Surrogate-model predictions

estimated r2SCAN+rVV10 run on Fm-3m YH2(111) on F-43m GaN(100) (remark: this method failed a lab check: work of separation) finished: work of separation (WoS) = 3.18 J/m^2
estimated r2SCAN+rVV10 run on P6/mmm YCu5(10-10) on R3m KBrO3(11-20) (remark: this method failed a lab check: work of separation) finished: work of separation (WoS) = 5.83 J/m^2
estimated r2SCAN+rVV10 run on I4/mmm In(001) on P212121 BaSiO3(001) (remark: this method failed a lab check: work of separation) finished: work of separation (WoS) = 0.5 J/m^2
estimated r2SCAN+rVV10 run on V(110) on SiO2(110) (rutile structure) (remark: this method failed a lab check: a work of adhesion's change between two substrates) finished: interfacial cleavage energy = 2.11 J/m^2
estimated r2SCAN+rVV10 run on I4/mmm TiGa3(112) on I4_1md TaAs(001) finished: work of separation (WoS) = 3.97 J/m^2
estimated r2SCAN+rVV10 run on I4/mmm Gd2BiO2(001) on I-4 Ni3P(100) finished: work of separation (WoS) = 2.82 J/m^2
estimated r2SCAN+rVV10 run on I4_1/amd CaCrO4(100) on P-3m1 ThCu2P2(10-11) finished: work of separation (WoS) = 0.84 J/m^2
estimated r2SCAN+rVV10 run on Pm-3m YB6(110) on C2/m Ga2O3(100) (remark: this method failed a lab check: work of separation) finished: work of separation (WoS) = 1.36 J/m^2
estimated r2SCAN+rVV10 run on Pnma PtGe(001) on P-42_1m BaSe3(100) (remark: this method failed a lab check: work of separation) finished: work of separation (WoS) = 0.72 J/m^2
estimated r2SCAN+rVV10 run on Pm-3m Ti3AlN(110) on R-3m LiRhO2(10-14) (remark: this method failed a lab check: work of separation) finished: work of separation (WoS) = 4.7 J/m^2
estimated r2SCAN+rVV10 run on P6_3/mmc Zr3Al3C5(0001) on Immm Ti3B4(001) finished: work of separation (WoS) = 3.51 J/m^2
estimated r2SCAN+rVV10 run on Imma BaAg2(011) on P42/mnm RuO2(100) finished: work of separation (WoS) = 2.06 J/m^2
estimated r2SCAN+rVV10 run on I4/mcm Zr2Si(101) on I4_1/amd Mg2NF(101) (remark: this method failed a lab check: work of separation) finished: work of separation (WoS) = 1.5 J/m^2
estimated r2SCAN+rVV10 run on Pnma TcP3(100) on R-3 MgPdF6(01-12) finished: work of separation (WoS) = 1.22 J/m^2
estimated r2SCAN+rVV10 run on P63/mmc Ti(10-10) on C2/m NbSb2(20-1) finished: work of separation (WoS) = 3.31 J/m^2
estimated r2SCAN+rVV10 run on P6_3/mmc Mg(0001) on C2/m BiSe2(10-1) (remark: this method failed a lab check: work of separation) finished: work of separation (WoS) = 1.38 J/m^2
estimated r2SCAN+rVV10 run on R-3c LaCuO3(01-12) on Fm-3m BaO(100) (remark: this method failed a lab check: work of separation) finished: work of separation (WoS) = 2.68 J/m^2
estimated r2SCAN+rVV10 run on Cmcm Pd3Te2(010) on Fm-3m Au(110) finished: work of separation (WoS) = 1.99 J/m^2
estimated r2SCAN+rVV10 run on I4/mmm TiAl3(112) on I4_1/a CaWO4(001) (remark: this method failed a lab check: work of separation) finished: work of separation (WoS) = 1.26 J/m^2
estimated r2SCAN+rVV10 run on Pm-3m SrTl(111) on R32 Ni3Se2(10-11) finished: work of separation (WoS) = 1.35 J/m^2
estimated r2SCAN+rVV10 run on Fm-3m CrN(100) on I-4 Cu2ZnSnSe4(100) finished: work of separation (WoS) = 0.58 J/m^2
estimated r2SCAN+rVV10 run on Fm-3m ThSe(100) on P6_3/mmc Hf(10-11) finished: work of separation (WoS) = 2.14 J/m^2
estimated r2SCAN+rVV10 run on Pnma ZrPtGe(001) on P213 PtAl(111) finished: work of separation (WoS) = 3.77 J/m^2
estimated r2SCAN+rVV10 run on CuPd(110)/rock salt-type NaF(001) interface (remark: this method failed a lab check: a work of adhesion's change between two substrates) finished: interfacial cleavage energy = 0.48 J/m^2